CuNb3O8 [P21/c], F incorporated on the O sublattice
functional: ML-HSE06 hybrid DFT
remark: further charges may be stable
E(1+/0) - E_VBM: 1.27 eV